Example 2.3. Hf$_3$Si$_{0.7}$Ge$_{0.3}$C$_2$ has an ML-estimated Poisson ratio of 0.22. FeMoRh (Im$\bar{3}$m, no. 229)? ML-estimated Poissons ratio is 0.32.